Surrogate-model predictions

Formula  Method  Work of separation [J/m²]
CuPN2(100)/actinium chloride (10-10) stack  surrogate r2SCAN+rVV10  0.64
ScRh3(100)/nickel monoboride (010) stack  surrogate r2SCAN+rVV10  3.89